Surrogate-model predictions

Task: estimate the estimated r²SCAN+rVV10 result for Pd(111) covered by YSe(100).
Answer: separation work 3.1 J/m2

Q: What does estimated r²SCAN+rVV10 give for MgS(100) covered by Hf5Te4(110) (remark: this method failed a lab check: work of separation)?
A: The separation work is 0.8 J/m2.

Task: estimate the estimated r²SCAN+rVV10 result for Fm-3m YH2(111) on C2/m TaSb2(20-1).
Answer: separation work 1.6 J/m2

Task: estimate the estimated r²SCAN+rVV10 result for Os(0001) covered by AuZn(100).
Answer: separation work 3.7 J/m2

Q: What does estimated r²SCAN+rVV10 give for Hf3Ge2(100) covered by NbC(100)?
A: The separation work is 2.9 J/m2.

Task: estimate the estimated r²SCAN+rVV10 result for rhombohedral InSe(0001) covered by Lu(0001) (remark: this method failed a lab check: work of separation).
Answer: separation work 2.1 J/m2

Task: estimate the estimated r²SCAN+rVV10 result for AlP(111)A covered by Co2MnAl(111) (remark: this method failed a lab check: work of separation).
Answer: separation work 3.1 J/m2

Task: estimate the estimated r²SCAN+rVV10 result for Tm2O2S(0001) covered by Mg2Sn(111).
Answer: separation work 1 J/m2

Task: estimate the estimated r²SCAN+rVV10 result for Fm-3m TiN(100) on P4/mbm Ta3B2(110).
Answer: separation work 3 J/m2

Q: What does estimated r²SCAN+rVV10 give for Pnma Pt3Ge2(100) on Cmcm SrSn(010)?
A: The separation work is 2 J/m2.

Task: estimate the estimated r²SCAN+rVV10 result for R-3c GaF3(01-12) on P63mc AlN(11-20).
Answer: separation work 2.4 J/m2

Q: What does estimated r²SCAN+rVV10 give for LaSeF(0001) covered by monoclinic MoTe2(001) (remark: this method failed a lab check: work of separation)?
A: The separation work is 0.4 J/m2.

Q: What does estimated r²SCAN+rVV10 give for Nb5Si3(110) covered by InBi(001)?
A: The separation work is 2.3 J/m2.

Task: estimate the estimated r²SCAN+rVV10 result for P-6m2 WN(0001) on P63mc CdS(0001)A (remark: this method failed a lab check: work of separation).
Answer: separation work 2.6 J/m2

Task: estimate the estimated r²SCAN+rVV10 result for SrGa4(103) covered by TiC(100).
Answer: separation work 1.5 J/m2

Task: estimate the estimated r²SCAN+rVV10 result for MgSc2S4(100) covered by Ta2Se(001) (remark: this method failed a lab check: work of separation).
Answer: separation work 0.3 J/m2

Task: estimate the estimated r²SCAN+rVV10 result for Pt(111) covered by YGa2(11-20).
Answer: separation work 4.2 J/m2

Task: estimate the estimated r²SCAN+rVV10 result for Bi2GeO5(100) covered by Pb(100) (remark: this method failed a lab check: work of separation).
Answer: separation work 0.5 J/m2

Task: estimate the estimated r²SCAN+rVV10 result for a film of Be(0001) on CeO2(110) (fluorite type) (remark: this method failed a lab check: a work of adhesion's change between two substrates).
Answer: ideal work of separation (W_sep) 1.2 J/m2

Q: What does estimated r²SCAN+rVV10 give for F-43m AlP(111)A on F-43m GaAs(111)A?
A: The separation work is 1.6 J/m2.

Q: What does estimated r²SCAN+rVV10 give for hexagonal MoTe2(0001) covered by PdCoO2(0001) (remark: this method failed a lab check: work of separation)?
A: The separation work is 2.3 J/m2.

Task: estimate the estimated r²SCAN+rVV10 result for MgTiO3(01-12) covered by Ni2Ge(001) (remark: this method failed a lab check: work of separation).
Answer: separation work 1.5 J/m2

Task: estimate the estimated r²SCAN+rVV10 result for HfTe5(010) covered by HoRh(111).
Answer: separation work 1.9 J/m2

Q: What does estimated r²SCAN+rVV10 give for Fm-3m Co2MnGa(100) on P4/mmm MnGa(001)?
A: The separation work is 5.1 J/m2.